The ML-estimated refractive index n of NaSc(TiO3)2 is 2.3.